Estimates only: a machine-learned model predicted what each named method would give, and no value below is a calculation or measurement. Some random noise has been added.

Next is the N_Ge-Pdᵢ complex in germanium (Ge), where ML-estimated HSE06 puts the pair binding energy (positive means attraction) for neutral pair from neutral constituents at about 1.1 eV.
We report the ML-estimated HSE06 neutral-interstitial binding energy for the defect in α-Ge made by adding an interstitial Cr atom to a single Bi2V defect as 1.8 eV.
With the ML-estimated HSE06 functional, the association energy (> 0 is attractive) for neutral pair from neutral constituents for the Cu_Ge-Ni_Ge associate in α-Ge works out to 0.0 eV.
The predicted binding energy (positive if they attract) (between neutral defects) for a nearest-neighbor Ta(i)–Be(Si) pair in silicon (Si), using ML-estimated HSE06, is 2.43 eV.
The E_bind (neutral pair from neutral constituents, positive = bound) that ML-estimated HSE06 assigns to a Ti interstitial next to substitutional Pt (Ti_i–Pt_Ge) in diamond-cubic germanium (Fd-3m, #227) is 2.06 eV.
The ML-estimated HSE06 value of the binding energy for neutral defects (isolated defects minus complex) for a substitutional Si atom paired with a Pd interstitial (Si_Ge–Pd_i) in α-Ge is 0.00 eV.
The ML-estimated HSE06 data give the pairing energy for neutral defects (energy released on pairing) for the Te(Si)–Ti(i) complex in diamond cubic silicon as 0.4 eV.
In this work, the binding energy (positive if they attract) (between neutral defects) for the Ag_Ge-Pt_i complex in zinc-blende Si0.5Ge0.5 (ordered alloy phase) at the ML-estimated HSE06 level is 1.4 eV.
For reference, the ML-estimated HSE06 total binding energy (fully separated minus clustered, neutral charge states throughout) for a cluster of one Zn and two N substituted next to a vacancy in Si is 6.6 eV.
The ML-estimated HSE06 result for the binding energy of the complex for neutral defects (energy cost of separating the pair) of aluminum in an interstitial position neighboring a substitutional molybdenum atom in diamond-cubic Ge (Fd-3m) is about 2.25 eV.
The value we adopt for the ML-estimated HSE06 complex binding energy (neutral defects, positive means attraction) of a selenium atom occupying a silicon lattice site neighboring a silver interstitial (Se_Si–Agᵢ) in zinc-blende Si₀.₅Ge₀.₅ (F-43m, ordered alloy phase) is 0.8 eV.
Estimated binding energy (positive means attraction) for neutral pair from neutral constituents for interstitial Au next to interstitial Zn in diamond cubic Si (Fd-3m) (ML-estimated HSE06): 1.1 eV.
